# Machine-learning estimates for known or invented materials (not first-principles results)

Calculations on RhPt5 (C2/m) with ML-r2SCAN yield a shear modulus of 81 GPa.
Calculations on glassy Lu-Ti-La-O (cation ratio Lu:Ti:La = 58:26:16) with ML-r²SCAN+rVV10 (remark: a learned potential made the glass) yield an energy of formation ΔEf of -3.67 eV per atom.
Calculations on NdTiTaO6 (P312) with ML-r2SCAN yield a heat of formation of -3.45 eV per atom.
Calculations on KIr6GeAs3 (10-10) (P-6m2) with ML-r²SCAN+rVV10 yield a WF of 3.87 eV.